# Learned estimates of DFT results for known or invented materials

We ran ML-r2SCAN+rVV10 with HSE06 band edges on Nb on W's site in Cu2WTe2Se2 in Fmm2 (in the growth that favours it most) (remark: further charges may be stable) and found that its midgap formation energy is 0.0 eV.
When a vacancy on the Be sublattice (V_Be) in tetragonal Be₅Te₃S₂ in I4̄m2 (in the growth environment that most promotes this defect) is calculated with ML-r2SCAN with HSE06 band edges (remark: further charges may be stable), the midgap formation energy is 0.7 eV.
When a vacancy on the Mg sublattice (V_Mg) in tetragonal ZnMgGe₂As₄ in I4̄ (in the growth environment that most promotes this defect) is calculated with ML-r2SCAN+rVV10 with HSE06 band edges (remark: further charges may be stable), the midgap formation energy is 1.5 eV.
We ran ML-r2SCAN with HSE06 band edges on Cd-site Tb (Tb_Cd) in orthorhombic Cd₂MgS₃ in Imm2 (in the growth environment that most promotes this defect) (remark: further charges may be stable) and found that its midgap formation energy is 0.4 eV.
We ran ML-r2SCAN with HSE06 band edges on a Bi self-interstitial (Biᵢ) in triclinic Ta₃Bi₇O₁₈ in P1 (in the growth environment that most promotes this defect) (remark: further charges may be stable) and found that its midgap formation energy is 1.9 eV.
We ran ML-r2SCAN with HSE06 band edges on Ga-site Mn (Mn_Ga) in orthorhombic Ga₂V₂HfSiO₉ in Cmcm (in the growth environment that most promotes this defect) (remark: further charges may be stable) and found that its midgap formation energy is 0.2 eV.
When O-site N (N_O) in monoclinic TiFe₃Bi₃BaO₁₂ in P2₁/c (in the growth environment that most promotes this defect) is calculated with ML-r2SCAN with HSE06 band edges (remark: further charges may be stable), the midgap formation energy is 3.1 eV.
When Li on Mg's site in MgNb6O16 in Pm is calculated with an ML model of the study of a defect (r2SCAN, against HSE06's band edges, with one trapped carrier's self-interaction removed) (remark: further charges may be stable), the defect formation energy at mid-gap under the most favorable growth conditions is 0.5 eV.
We ran an ML model of the study of a defect (r2SCAN+rVV10, against HSE06's band edges) on Al in an interstitial position (Alᵢ) in monoclinic Ge₂TeSe in Pm (remark: further charges may be stable) and found that its defect formation energy at mid-gap under the most favorable growth conditions is 2.9 eV.
When H on O's site in CsK2Lu(TaO4)2 in P-3m1 (in the growth that favours it most) is calculated with ML-r2SCAN with HSE06 band edges (remark: further charges may be stable), the midgap formation energy is 0.7 eV.
When Al-site Mg (Mg_Al) in orthorhombic AlGaMnTe₃Se in Pmn2₁ (in the growth environment that most promotes this defect) is calculated with ML-r2SCAN with HSE06 band edges (remark: further charges may be stable), the midgap formation energy is 0.4 eV.
When Sb-site Ge (Ge_Sb) in tetragonal GaIr₂Nb₂Sb in I4̄2d (in the growth environment that most promotes this defect) is calculated with ML-r2SCAN with HSE06 band edges (remark: further charges may be stable), the midgap formation energy is 0.2 eV.
When a vacancy on the La sublattice (V_La) in hexagonal La₃LiGeS₇ in P6₃ (in the growth environment that most promotes this defect) is calculated with ML-r2SCAN+rVV10 with HSE06 band edges (remark: further charges may be stable), the midgap formation energy is 1.8 eV.
When Zn-site Li (Li_Zn) in hexagonal ZnRbF₃ in P6₃/mmc (in the growth environment that most promotes this defect) is calculated with ML-r2SCAN with HSE06 band edges (remark: further charges may be stable), the midgap formation energy is -1.3 eV.
We ran ML-r2SCAN with HSE06 band edges on N-site O (O_N) in monoclinic Ga₇BN₈ in Cm (in the growth environment that most promotes this defect) (remark: further charges may be stable) and found that its midgap formation energy is -0.2 eV.
When interstitial F in BaTiF6 in R-3m (in the growth that favours it most) is calculated with ML-r2SCAN with HSE06 band edges (remark: further charges may be stable), the midgap formation energy is 1.6 eV.